| Formula | Symmetry | Case | Theory | Result |
|---|---|---|---|---|
| orthorhombic Pr2Sm4Mg3Si6(1 0 1) surface | Pnma | - | ML-BEEF-vdW, on RPBE's structures | H adsorption energy (BEEF-vdW) -0.8 eV |
| Cu | Fm-3m | (331) surface | ML-DFT-r2SCAN | O adsorption energy (r2SCAN) 0.5 eV |
| tetragonal KNa2PO4(1 1 2) surface | P-421c | - | ML-RPBE | RPBE ΔE_ads(*H) 0.8 eV |
| monoclinic Y3SrONSe3(1 1 2) surface | P21/m | - | ML-RPBE | RPBE ΔE_ads(*C) 3.2 eV |